## magnesium orthogermanate(010) in Pnma
ML-DFT (r2SCAN) results
ionization potential: 6.50 eV

## BiTeF(103) in P4/nmm
ML-DFT (r2SCAN) results
ionization potential: 5.21 eV

## SrLi$_2$SiS$_4$(100) in I$\bar{4}$2m
ML-DFT (r2SCAN) results
ionization potential: 6.63 eV

## LiAsSe(100) in Pbcn
ML-DFT (r2SCAN) results
ionization potential: 4.77 eV

## U$_2$AlO$_6$(110) in P4$_2$/mnm
ML-DFT (r2SCAN) results
ionization potential: 4.36 eV

## PbB$_4$O$_8$(210) in I$\bar{4}$
ML-DFT (r2SCAN) results
ionization potential: 7.71 eV

## LaLi$_3$S$_3$(0001) in R$\bar{3}$
ML-DFT (r2SCAN) results
ionization potential: 5.12 eV

## ThTlF$_5$(100) in P2$_1$/c
ML-r2SCAN+rVV10 results
ionization potential: 6.80 eV

## AlInRb$_2$S$_6$(111) in Fm$\bar{3}$m
ML-DFT (r2SCAN) results
ionization potential: 4.29 eV

## Ta2NO7 in Pm, (101) surface
ML-DFT (r2SCAN) results
ionization potential: 7.64 eV

## SnIn$_2$ZnN$_4$(102) in I$\bar{4}$2m
ML-r2SCAN+rVV10 results
ionization potential: 5.32 eV

## MgBaGe$_3$O$_8$(0001) in R$\bar{3}$m
ML-DFT (r2SCAN) results
ionization potential: 3.91 eV

## W$_2$V$_2$O$_{11}$(001) in Pbam
ML-DFT (r2SCAN) results
ionization potential: 8.40 eV

## In$_6$Sr$_3$Cs$_{10}$Ge$_5$As$_{18}$(110) in P4
ML-r2SCAN+rVV10 results
ionization potential: 2.75 eV

## V$_3$SbTe$_2$(010) in Cmcm
ML-r2SCAN+D4 results
ionization potential: 4.74 eV

## AgZnAlO3 in P21/m, (102) surface
ML-r2SCAN+rVV10 results
ionization potential: 5.44 eV

## Be$_3$Sr$_3$Si$_6$Te$_3$As$_{14}$(001) in P$\bar{1}$
ML-DFT (r2SCAN) results
ionization potential: 4.79 eV

## Cr$_2$InS$_4$(101) in P$\bar{1}$
ML-DFT (r2SCAN) results
ionization potential: 5.27 eV

## sodium cuprate(III) in C2/m, (010) face
ML-DFT (r2SCAN) results
ionization potential: 5.30 eV

## RuSF$_2$(11$\bar{1}$) in C2/m
ML-r2SCAN+rVV10 results
ionization potential: 6.27 eV

## Li$_2$Rb$_3$I$_5$(010) in Imm2
ML-r2SCAN+rVV10 results
ionization potential: 5.86 eV

## Sr$_5$RaO$_6$(111) in C2/m
ML-DFT (r2SCAN) results
ionization potential: 3.38 eV

## strontium metavanadate(001) in C222
ML-DFT (r2SCAN) results
ionization potential: 5.84 eV

## GaSBr7 in Pc, (011) surface
ML-DFT (r2SCAN) results
ionization potential: 6.91 eV